Estimated by a model fitted to DFT

Task: estimate the estimated HSE06 hybrid DFT result for the Ti-S pair (Ti_Mo–Sᵢ) in molybdenite (molybdenum disulphide) (P6₃/mmc, #194) (remark: shallow levels aren't counted).
Answer: transition level below conduction band (+1/0) 1.34 eV

Task: estimate the surrogate HSE06 hybrid DFT result for B on Sr's site next to Na on Ti's site in tetragonal SrTiO3 (I4/mcm) (remark: shallow levels aren't counted).
Answer: transition level below conduction band (-2/-4) 0 eV

Q: What does estimated HSE06 hybrid DFT give for the Hf-C pair (Hf_Ti–Cᵢ) in rutile (titanium dioxide) (remark: shallow levels aren't counted)?
A: The transition level below conduction band (0/-1) is 0.45 eV.

Q: What does ML-predicted HSE06 hybrid DFT give for Mo on Ge's site next to interstitial Cu in rutile GeO2 (P42/mnm) (remark: shallow levels aren't counted)?
A: The transition level below conduction band (+2/+1) is 1.32 eV.

Task: estimate the surrogate HSE06 hybrid DFT result for the Re-Sc pair (Re_Hf–Sc_Hf) in o-hafnia (Pca2₁, #29) (remark: shallow levels aren't counted).
Answer: transition level below conduction band (-1/-2) 1.3 eV

Q: What does ML-estimated HSE06 hybrid DFT give for the Sb-Ga pair (Sb_Ga–Gaᵢ) in beta-gallium(III) oxide (remark: shallow levels aren't counted)?
A: The transition level below conduction band (+5/+3) is 2.02 eV.

Q: What does ML-HSE06 hybrid DFT give for the As-Mg pair (As_Hf–Mg_Hf) in monoclinic ordered Hf₀.₅Zr₀.₅O₂ (Pc, #7) (chemically ordered alloy) (remark: shallow levels aren't counted)?
A: The transition level below conduction band (-1/-3) is 1.88 eV.

Task: estimate the ML-HSE06 hybrid DFT result for Li on Ca's site next to interstitial Cu in CaF2 (Fm-3m) (remark: shallow levels aren't counted).
Answer: transition level below conduction band (0/-2) 1.03 eV

Task: estimate the ML-estimated HSE06 hybrid DFT result for the Ca-W pair (Ca_Ga–W_Ga) in wurtzite gallium nitride (P6₃mc, #186) (remark: shallow levels aren't counted).
Answer: transition level below conduction band (+1/0) 0.82 eV

Q: What does ML-estimated HSE06 hybrid DFT give for the Sb-Cu pair (Sb_Si–Cuᵢ) in c-silicon (remark: shallow levels aren't counted)?
A: The transition level below conduction band (+2/+1) is 0.51 eV.

Q: What does surrogate HSE06 hybrid DFT give for La on Hf's site next to interstitial H in HfSiO4 (I41/amd) (remark: shallow levels aren't counted)?
A: The transition level below conduction band (0/-2) is 2.19 eV.

Task: estimate the ML-predicted HSE06 hybrid DFT result for the Sc-C pair (Sc_B–Cᵢ) in hexagonal boron nitride (remark: shallow levels aren't counted).
Answer: transition level below conduction band (+2/+1) 4.87 eV